Output of a DFT surrogate for known or invented materials (not calculations)

We ran ML-hybrid DFT (HSE06) on the point defect La_Ba in rhombohedral Li4BaP2 (lithium barium phosphide) in No. 166 (remark: further charges may be stable) and found that its (+/0) level relative to the valence band maximum is 1.42 eV.
When Ag5Ga7 in C2/m is calculated with ML-DFT (r2SCAN), the intrinsic resistivity at 300 K is 17.4 μΩ·cm.
We ran ML-hybrid DFT (HSE06) on monoclinic Na2S4O6·2H2O in No. 5 and found that its estimated band gap is 5.01 eV.
We ran ML-r2SCAN+rVV10 on monoclinic Sr5Bi6Sb2Se3O14 in No. 12 and found that its shear modulus is 26.6 GPa.
We ran ML-r2SCAN+U on SiAs2O4F2 in Pnma and found that its average electron effective mass is 1.46 m_0.
We ran ML-DFT (r2SCAN) on the (10-13) surface of ScLa2N3 in P-3m1 and found that its surface energy per unit area is 0.76 J/m^2.
When amorphous Si14.6Mg10.7Al8.4Ti4.6O61.7 is calculated with an ML model of a learned potential, the mass per unit volume is 2.70 g/cm3.
We ran an ML model of a dielectric-dependent hybrid + SOC on K0.5Ag0.5NbO3/PbTiO3 on CaTi0.75Ge0.25O3(001) (remark: this method failed a lab check) and found that its barrier height for electrons going from K0.5Ag0.5NbO3 to PbTiO3 is 0.55 eV.
We ran ML-DFT (r2SCAN) on a dilute Mn impurity in cubic Al in No. 225 and found that its heat of solution with respect to the pure elemental solute is -0.61 eV.
When the (0001) surface of Ti4Al3Ge3Os6 in P63/mcm is calculated with ML-DFT-PBEsol, the surface energy per unit area is 2.12 J/m^2.
We ran ML-DFT (r2SCAN) on monoclinic Sr3AlP3 (strontium aluminum phosphide) in No. 8 (remark: without LO-TO splitting) and found that its highest Γ-point phonon frequency is 401 cm^-1.
We ran ML-DFT (r2SCAN) on PdTe2 on a F-terminated diamond (110) substrate and found that its interface energy is -3.94 J/m^2.
When Pu(PO4)F in Pnma is calculated with ML-DFT (r2SCAN), the effective hole mass is 6.0 m_0.
When amorphous CoSiBP (atomic ratio Co:Si:B:P = 9:5:14:72) is calculated with ML-DFT (r2SCAN) (remark: a learned potential made the glass), the energy of formation from the elements is -0.14 eV atom⁻¹.
When tetragonal Ga2SiTe in No. 122 is calculated with ML-r2SCAN+rVV10, the mean κ_lat at 300 K with no phonon–isotope scattering (r2SCAN phonon BTE) is 12.9 W/m-K.